Surrogate-model predictions

wurtzite AlN in P63mc, B on Al's site next to interstitial vanadium (V, which isn't a vacancy); estimated HSE06; pair binding energy for neutral defects (positive = bound): 1.22 eV
MgO, vacancy-assisted diffusion of substitutional Nb on Mg sites, charge state -2; ML-predicted r²SCAN; migration barrier: 2.81 eV